Crystal  Space group  Theory  Electron band mass [m0]
GaCuGe2P4  I-4, tetragonal  ML-r2SCAN+rVV10  0.35
AgNaCsI3  P21/m, monoclinic  ML-r2SCAN+rVV10  0.38
MoCuBi2O6  C2/m, monoclinic  ML-r2SCAN  2.03
WZn2AuO6  P1, triclinic  ML-r2SCAN  3.2
VAg2LiS4  Pmn21, orthorhombic  ML-r2SCAN  2.75
Hf3W5Se10Cl6F6  C2/c  ML-r2SCAN+rVV10  1.45
InH2I  R-3m, rhombohedral  ML-r2SCAN+rVV10  0.33
Li2NaB3C3  Pnma, orthorhombic  ML-r2SCAN  0.53
C17H13NO3  P-1, triclinic  ML-r2SCAN+rVV10  7.2
Re2Zn5N8  I-4m2, tetragonal  ML-r2SCAN  0.85
BiCa3K3Br6Cl6  I-4, tetragonal  ML-r2SCAN+rVV10  3.6
AuK5PoO2  P4/mmm, tetragonal  ML-r2SCAN+rVV10  0.85
CaMn2ZrO6  R3  ML-r2SCAN+U  1.72
Sr4Sb2O9  P63/m, hexagonal  ML-r2SCAN  0.45
SrAg2K2Cl6  C2/m, monoclinic  ML-r2SCAN+rVV10  0.51
C15H19NO3Cr  P-1  ML-r2SCAN+rVV10  13.3
CrCaRbCl6  P312, trigonal  ML-r2SCAN+U+rVV10  18.6
Be4MgSe2S3  C2, monoclinic  ML-r2SCAN+rVV10  0.43
SbN7O16F8  Fdd2  ML-r2SCAN  14.8
CoMgKCl5  C2/c, monoclinic  ML-r2SCAN+rVV10  32
MgCd2Se2S  Cmc21  ML-r2SCAN+rVV10  0.183
Co3VP4O16  Pm, monoclinic  ML-r2SCAN+U  9.5
TlAlMn2O6  R3, rhombohedral  ML-r2SCAN+U  1.03
cadmium pyrovanadate  P63/mmc, hexagonal  ML-r2SCAN  3.5